# Learned estimates of DFT results

ML-r2SCAN+rVV10 with HSE06 band edges run on Fm-3m SrSe(100) on P-3m1 MgBr2(0001) finished: valence-band offset (SrSe minus MgBr2) = 3.26 eV
ML-DFT-r2SCAN run on triclinic SiOCl2(-121) slab [P-1, no. 2] finished: DFT-r2SCAN adsorption energy of atomic hydrogen = 1.77 eV
ML-r2SCAN with HSE06 band edges run on AlGaN2(10-10) covered by Ta3Au (remark: this method failed a lab check) finished: Schottky barrier to the conduction band = 1.60 eV
ML-DD-RSH-CAM run on hexagonal magnesium peroxide (MgO2) [P-6m2, no. 187], substitutional chlorine impurity at the oxygen site (ClO) (remark: further charges may be stable) finished: (1+/0) level relative to the valence band maximum = 2.68 eV
ML-DFT-r2SCAN run on Nb3Rh in contact with amorphous SiO2 (remark: a learned potential made the glass) finished: work per unit area to separate the interface without relaxation = 1.88 J/m2
an ML model of the study of a defect (r2SCAN, against HSE06's band edges) run on rhombohedral HgGa4Sb4Te [R3m, no. 160], nitrogen at an interstitial site (N(i)) (remark: further charges may be stable) finished: mid-gap defect formation energy in the most favourable chemical-potential limit = 3.50 eV
ML-r2SCAN+rVV10 run on a-Sn-Sb-Te-As (30 at.% Sb, 27 at.% Te and 9 at.% As, balance Sn) (remark: a learned potential made the glass) finished: formation energy E_f = 0.01 eV/atom
ML-DFT-r2SCAN run on rhombohedral InAl3(LaO3)4 [R32, no. 155], 300 K finished: κ_lat without phonon-isotope scattering = 3.9 W/mK
ML-DFT-r2SCAN run on triclinic YZr6TiN10 [P-1, no. 2] finished: shear modulus G = 117 GPa
ML-r2SCAN+rVV10 run on KPrO2(0001)/LaOF(001) interface (remark: this method failed a lab check) finished: interface separation energy = 0.23 J/m2
ML-DFT-r2SCAN run on orthorhombic BaZnIn2Au6 [Pmmn, no. 59] (remark: without LO-TO splitting) finished: top zone-centre optical mode = 186 1/cm
ML-r2SCAN+rVV10 with HSE06 band edges run on Fm-3m ThP(100) on Fm-3m SrS(100), fit 2 (remark: this method failed a lab check) finished: Schottky barrier to the conduction band = 0.56 eV
ML-DFT-r2SCAN run on triclinic AGGS (AgGaGeS4) [P1, no. 1], 300 K finished: κ_lat without phonon-isotope scattering = 1.86 W/mK
ML-DFT-r2SCAN run on tetragonal Co4Ni4Pd(411) slab [I4/mmm, no. 139] finished: surface energy σ = 2.25 J/m2
ML-r2SCAN+rVV10 run on triclinic K3RbSi2Sb4 [P-1, no. 2] finished: formation energy per atom = -0.40 eV/atom
ML-DFT-r2SCAN run on monoclinic PrZrO4 [P2/c, no. 13] finished: r2SCAN high-frequency relative permittivity = 4.70
ML-DFT-r2SCAN run on monoclinic LaSnF7 [P21/c, no. 14] finished: static ε_r = 6.7
ML-r2SCAN+rVV10 with HSE06 band edges run on monoclinic Na2HPO3·H2O [P21/c, no. 14], missing hydrogen atom (VH) (remark: further charges may be stable) finished: (1+/0) level relative to the valence band maximum = 1.05 eV
ML-DFT-r2SCAN run on cubic Ru2AlSi [Fm-3m, no. 225] finished: predicted VBM–CBM gap = 0.00 eV
ML-r2SCAN+rVV10 with HSE06 band edges run on Sb(01-12)–PtS2 monolayer interface (remark: this method failed a lab check) finished: Schottky barrier to the conduction band = 0.62 eV
ML-r2SCAN+rVV10 with HSE06 band edges run on Fm-3m BaF2(111) on I-4 Cu2ZnSnS4(100) finished: valence-band offset (BaF2 minus Cu2ZnSnS4) = -3.48 eV
ML-r2SCAN with HSE06's shift run on amorphous Sb46Te51S3 (remark: a learned potential made the glass; this method failed a lab check) finished: predicted optical band gap E_g from the Tauc plot = 0.60 eV
an ML model of a dielectric-dependent hybrid with spin–orbit coupling run on BaSnO3/Ba0.5Sr0.5HfO3 on BaHf0.25Ti0.75O3(001) (remark: this method failed a lab check) finished: valence-band offset (BaSnO3 minus Ba0.5Sr0.5HfO3) = -0.18 eV
an ML model of a learned potential run on amorphous Si86Y8Ta6 oxide finished: density = 2.69 g/cm³